Machine-learning estimates for known or invented materials (not calculations):

LaCoSO₆ (P312, no. 149)
functional: ML-r²SCAN+U
B/G ratio: 2.49

Mn3O2F6 (P-1)
functional: ML-r²SCAN+U
B/G ratio: 1.82

palladium monoxide (PdO) (C2/c, no. 15)
functional: ML-r²SCAN
B/G ratio: 4.06

TaPdP2 (Pnma)
functional: ML-r²SCAN
B/G ratio: 2.05

Ag₄Mg (P6₃/mcm, no. 193)
functional: ML-r²SCAN
B/G ratio: 3.43

Cu₂HgSnTe₂Se₂ (C2, no. 5)
functional: ML-r²SCAN+rVV10
B/G ratio: 2.71

MnSn₂Te₆ (P3̄m1, no. 164)
functional: ML-r²SCAN+rVV10
B/G ratio: 2.32

SrCrTeO₆ (P3̄1c, no. 163)
functional: ML-r²SCAN
B/G ratio: 2.25

Sr₄Pt₂IrSi (P6̄m2, no. 187)
functional: ML-r²SCAN
B/G ratio: 2.73

MgGaN (P4/nmm)
functional: ML-r²SCAN
B/G ratio: 1.44

Y₃MgRhAu₂Al₂ (Amm2, no. 38)
functional: ML-r²SCAN
B/G ratio: 3.09

NaFePt2 (Pnma)
functional: ML-r²SCAN
B/G ratio: 2.65

Hf₂ZnCo₃ (R3̄m, no. 166)
functional: ML-r²SCAN
B/G ratio: 2.51

Tl2CdSnO4 (I-42m)
functional: ML-r²SCAN+rVV10
B/G ratio: 3.56

UZnGa₂Ni₁₂ (R3, no. 146)
functional: ML-r²SCAN
B/G ratio: 2.57

Ba₂Mg₉Cd₂In₉Ir₂ (Pbcm, no. 57)
functional: ML-r²SCAN
B/G ratio: 1.76

MgPdPtRh (I4̄m2, no. 119)
functional: ML-r²SCAN
B/G ratio: 2.44

Al8As7N (F-43m)
functional: ML-r²SCAN
B/G ratio: 1.81

Zr2Cu2GeHfP2 (P-4m2)
functional: ML-r²SCAN
B/G ratio: 1.69

Li2Co5Mo4O16Cl4 (P-1)
functional: ML-r²SCAN+U
B/G ratio: 2.23

ZrGaAlGe (I-4m2)
functional: ML-r²SCAN
B/G ratio: 1.58

Ac₂Pr₃RuSe₄Cl₂ (P2₁/m, no. 11)
functional: ML-r²SCAN+rVV10
B/G ratio: 1.97

ZrPO₄ (Cm, no. 8)
functional: ML-r²SCAN
B/G ratio: 1.66

RbPrSiPo₄ (P2₁, no. 4)
functional: ML-r²SCAN+rVV10
B/G ratio: 1.78

Cu₂VS₆ (C2/m, no. 12)
functional: ML-r²SCAN+rVV10
B/G ratio: 2.07

CaAl3In8As3P8 (P-1)
functional: ML-r²SCAN
B/G ratio: 1.82

Mg₄CoAl₃ (P4/mmm, no. 123)
functional: ML-r²SCAN
B/G ratio: 1.78

ZrTi₂Zn₈Cu₉ (C2/m, no. 12)
functional: ML-r²SCAN
B/G ratio: 2.30

Hf₄SnC₂As (I2₁2₁2₁, no. 24)
functional: ML-r²SCAN
B/G ratio: 1.54

Mg₂AlZnCuS₅ (P1, no. 1)
functional: ML-r²SCAN
B/G ratio: 2.59

Sr₆IrO₁₂ (C2/c, no. 15)
functional: ML-r²SCAN
B/G ratio: 2.24

AgAu₃Ge (P4/nmm, no. 129)
functional: ML-r²SCAN
B/G ratio: 5.30